Machine-learning estimates, not calculations

Q: What does estimated r2SCAN+rVV10 give for tetragonal Mo3B2 (110)/cubic SrS (100) (remark: this method failed a lab check: work of separation)?
A: The work of separation per unit area is 1.2 J/m^2.

Q: What does estimated r2SCAN+rVV10 give for an AgMg (110) coating on PbF2 (110) (remark: this method failed a lab check: a work of adhesion's change between two substrates)?
A: The interface separation energy is 0.81 J/m^2.

Q: What does estimated r2SCAN+rVV10 give for I41md NbAs(001) on R-3m CdCN2(11-20) (remark: this method failed a lab check: work of separation)?
A: The work of separation per unit area is 2.25 J/m^2.

Q: What does estimated r2SCAN+rVV10 give for a RuAl (110) coating on LaScO3 (100) (remark: this method failed a lab check: a work of adhesion's change between two substrates)?
A: The interface separation energy is 1.6 J/m^2.

Q: What does estimated r2SCAN+rVV10 give for Ca(001) on VB(111) (CrB structure) (remark: this method has passed no lab check, and failed one on pairs that react)?
A: The interface separation energy is 2.19 J/m^2.

Task: estimate the estimated r2SCAN+rVV10 result for Cmcm Ca3VN3(010) on R-3m Ba3As2O8(0001).
Answer: work of separation per unit area 0.79 J/m^2

Q: What does estimated r2SCAN+rVV10 give for Fm-3m VH2(110) on I-4 Zr3Te(110)?
A: The work of separation per unit area is 3.8 J/m^2.

Task: estimate the estimated r2SCAN+rVV10 result for an Y (0001) coating on ZrSiO4 (100) (remark: this method failed a lab check: a work of adhesion's change between two substrates).
Answer: interface separation energy 1.91 J/m^2

Task: estimate the estimated r2SCAN+rVV10 result for P6/mmm BaAg5(11-21) on R-3m PdCoO2(0001).
Answer: work of separation per unit area 2.95 J/m^2

Q: What does estimated r2SCAN+rVV10 give for rhombohedral SbI3 (01-12)/monoclinic As2Te3 (001)?
A: The work of separation per unit area is 0.24 J/m^2.

Q: What does estimated r2SCAN+rVV10 give for orthorhombic Ga (001)/cubic YSb (100)?
A: The work of separation per unit area is 0.96 J/m^2.

Q: What does estimated r2SCAN+rVV10 give for R-3 La4Ti3O12(10-14) on R-3m NaTmS2(10-14)?
A: The work of separation per unit area is 0.89 J/m^2.